Surrogate-model predictions

TaAs (103) covered by PtTe2 (0001) | ML-predicted r2SCAN+rVV10 | work of separation 0.6 J/m^2
Pd2B (101) covered by Ru4Si3 (010) | ML-predicted r2SCAN+rVV10 | work of separation 3.7 J/m^2
SrY2O4 (100) covered by InVO4 (010) | ML-predicted r2SCAN+rVV10 | work of separation 0.8 J/m^2
Ni (111) covered by YPt3 (100) | ML-predicted r2SCAN+rVV10 | work of separation 4 J/m^2
VC (110)/Ni (111) interface | ML-predicted r2SCAN+rVV10 (remark: this method has passed no lab check, and failed one on pairs that react) | work of separation 4.8 J/m^2
SrO2 (001) covered by NaF (100) | ML-predicted r2SCAN+rVV10 | work of separation 0.3 J/m^2
PtGe2 (110) covered by In (001) | ML-predicted r2SCAN+rVV10 | work of separation 1.3 J/m^2
rock-salt NbN (100) covered by ErMg (100) | ML-predicted r2SCAN+rVV10 | work of separation 2.5 J/m^2